Learned estimates of DFT results for possibly hypothetical materials (not simulated directly)

Crystal  Symmetry  Theory  Result
CaSc2Pd4Ge4  #71  ML-r2SCAN  Fermi-level density of states 0.395 per eV per atom
LaZrGe  #129  ML-r2SCAN  largest frequency gap in the phonon band structure 5 1/cm
Cs2B12H12 (cesium dodecahydro-closo-dodecaborate)  #202  ML-r2SCAN with spin–orbit coupling  SOC-corrected r2SCAN band gap 5.94 eV
Y2ZnN  #63  ML-r2SCAN  energy of the lowest plasmon mode 13.1 eV
CaHf5Mn6  #12  ML-r2SCAN  unscreened free-carrier plasma energy ħω_p 2.38 eV
HgP4(01-11) surface  #164  ML-r2SCAN+rVV10  isotropic part of the surface stress tensor (positive for tension) 0.19 N/m
BaPtSi  Pnma  ML-r2SCAN  unscreened free-carrier plasma energy ħω_p 2.40 eV
InPO4 (indium phosphate)  #63  ML-r2SCAN shifted to the HSE06 gap  refractive-index anisotropy at 589 nm 0.039
Ba3YPtRuO9  #12  ML-r2SCAN  valence-band separation E_v1 − E_v2 within the VBM spin channel 0.029 eV
Y4RhPt3  #25  ML-r2SCAN  ε_2^inter(5 eV) 7.43
Cs3Sb2Br9 (cesium antimony bromide)  #194  ML-r2SCAN+rVV10  DFT+SOC formation energy -1.36 eV per atom
Fe2ZnP  #63  ML-r2SCAN  mean imaginary dielectric constant ε₂ due to interband transitions at wavelengths of 800 to 2500 nm 32.4
tetragonal LaOCl(001) on tetragonal PrOI(001)  -  ML-r2SCAN+rVV10  smallest cross-interface atomic separation 3.66 Å
Ni4LaZn2Ga  #166  ML-r2SCAN  volume per atom 15.0 A^3/atom
Hg0.125Zn0.875S0.1875Se0.8125/In0.1875Al0.8125As0.4375P0.5625 interface grown on GaAs(110)  -  ML-HSE06 with spin–orbit coupling  predicted E_g(Hg0.125Zn0.875S0.1875Se0.8125) 1.99 eV
cubic ZnSe(110) on tetragonal ZrO2(001), lattice match 2  -  ML-r2SCAN+rVV10  smallest cross-interface atomic separation 2.00 Å